Ag2PbSnBr6 [R-3]
functional: ML-DFT-HSE06
estimated band gap: 2.8 eV

Li6SrCeO6 [P-31c]
functional: ML-DFT-HSE06
estimated band gap: 4.4 eV

TlTiSbO5 [Pnma]
functional: ML-DFT-HSE06
estimated band gap: 3.7 eV

AuGa5Te8 [P-42m]
functional: ML-DFT-HSE06
estimated band gap: 0.8 eV

C17H13ClN2O [P-1]
functional: ML-DFT-HSE06
estimated band gap: 3.4 eV

Sr2HoSbO6 [Cm]
functional: ML-DFT-HSE06
remark: 4f levels left out
estimated band gap: 5.4 eV

PbHo2S4 [Pnma]
functional: ML-HSE06+D3
remark: 4f levels left out
estimated band gap: 3.0 eV

NaCoCrF6 [P-31c]
functional: ML-DFT-HSE06
estimated band gap: 5.0 eV

Li3YP2 [P-3m1]
functional: ML-DFT-HSE06
estimated band gap: 0.7 eV

NaY3Te4 [Cmmm]
functional: ML-DFT-HSE06
estimated band gap: 0.0 eV

SrThInP3 [Pnma]
functional: ML-DFT-HSE06
estimated band gap: 1.2 eV

La4TeSeO12 [P21/c]
functional: ML-DFT-HSE06
estimated band gap: 4.6 eV

SrSn2I6 [R-3m]
functional: ML-G0W0 with spin-orbit coupling
estimated band gap: 2.8 eV

KMg4AsP2 [P4/mmm]
functional: ML-DFT-HSE06
estimated band gap: 1.9 eV

Sr2Ta2Ge [C2/c]
functional: ML-DFT-HSE06
estimated band gap: 0.0 eV

Ge10H24Cl2O2 [R3]
functional: ML-DFT-HSE06
estimated band gap: 5.1 eV